Surrogate-model predictions

When I4/mcm Nb5Ge3(110) on I4/mcm Mo5Ge3(110) is calculated with estimated r²SCAN+rVV10, the work of interfacial separation is 4.69 J m-2.